ML estimates for real and hypothetical materials (not first-principles results).

- Cu2AlBO4 [No. 82]: ML-r²SCAN shear modulus G 55 GPa
- C16H12Al2O5Zn [P21]: ML-r²SCAN+rVV10 shear modulus G 7.1 GPa